Surrogate-model predictions for possibly hypothetical materials (not first-principles results).

We ran ML-HSE06+D3 on InYP2 (space group I-42d, no. 122) and found that its electronic permittivity is 8.

When Mo2CCl7 (space group P-1, no. 2) is calculated with ML-r²SCAN+U+rVV10, the energy of formation is -0.8 eV per atom.

When the (Au_Ga + Ga_Au) defect complex in Y2Au3Ga5 (space group Ibam, no. 72) (charge: 0) is calculated with ML-r2SCAN, the energy to exchange two nearby atoms is 0.2 eV.

We ran ML-r²SCAN and r²SCAN+rVV10 on Cu2TiS3 (space group Cmc2_1, no. 36) and found that its static permittivity is 17.

We ran ML-r²SCAN+rVV10 on Fd-3m SrPd2 (100) on Pna2_1 MgGeN2 (010) (remark: this method failed a lab check) and found that its work of separation is 1.9 J/m².

We ran ML-HSE06 on Ca2MnPd2O8 (space group C2/m, no. 12) and found that its predicted band gap is 2.9 eV.

We ran ML-r2SCAN on CuAgBiPRu2S12 (space group P2_1/c, no. 14) and found that its hole mass is 2.2 m_e.

When amorphous Si0.56Mg0.44O0.58N0.65 is calculated with ML-r2SCAN (remark: a learned potential made the glass), the static dielectric constant is 9.

When the TlAgS2 (101) surface (space group I-42d, no. 122) is calculated with ML-r²SCAN+rVV10, the surface energy is 0.4 J/m².

When amorphous (SiO2)0.81(La2O3)0.19 is calculated with an ML model of a learned potential, the density is 3.6 g/cm³.

We ran ML-r²SCAN+rVV10 with HSE06 band edges on 1L SnS2 supported on Cu (100) (remark: this method failed a lab check) and found that its electron barrier is 0.5 eV.

When v_N[0] in Li2ZrN2 (space group P4_2/nmc, no. 137) (μ_N at the N-rich limit) is calculated with ML-r2SCAN, the defect formation energy is 4.1 eV.